Surrogate-model predictions

hexagonal Ru(10-10) on top of cubic YPt3(100) by ML-estimated r2SCAN+rVV10 -> work of separation 4.58 J/m2
cubic TmAu(100) on top of tetragonal Ta2B(211) by ML-estimated r2SCAN+rVV10 -> work of separation 3.34 J/m2
cubic CoGa(110) on top of cubic Cu3Au(100) by ML-estimated r2SCAN+rVV10 -> work of separation 3.32 J/m2
cubic SrTl(110) on top of L12 NbRh3(110) by ML-estimated r2SCAN+rVV10 -> work of separation 3.06 J/m2
cubic Ti2C(111) on top of tetragonal MoB(001) by ML-estimated r2SCAN+rVV10 -> work of separation 5.43 J/m2
cubic Laves phase ZrW2(100) on top of cubic TiW(111) [bcc (111)] by ML-estimated r2SCAN+rVV10 -> work of separation 5.3 J/m2
R-3m Sb2Te3(0001) on Fm-3m Cs2PbCl6(111) by ML-estimated r2SCAN+rVV10 -> work of separation 0.24 J/m2
NaCl-type TbAs(100) on top of tetragonal Cs2HgO2(001) by ML-estimated r2SCAN+rVV10 (remark: this method failed a lab check: work of separation) -> work of separation 0.37 J/m2
t-HfO2(001) on top of tetragonal PbClF(001) by ML-estimated r2SCAN+rVV10 -> work of separation 0.33 J/m2
hexagonal ZrB2(10-11) on top of A15 Cr3Si(111) by ML-estimated r2SCAN+rVV10 -> work of separation 4.1 J/m2
TiSi2(021) [Cmcm] on top of anti-ThCr2Si2-type Gd2BiO2(103) by ML-estimated r2SCAN+rVV10 -> work of separation 1.41 J/m2
P4/mmm TaRu(101) on P63/mcm Ti5Si3(0001) by ML-estimated r2SCAN+rVV10 -> work of separation 4.1 J/m2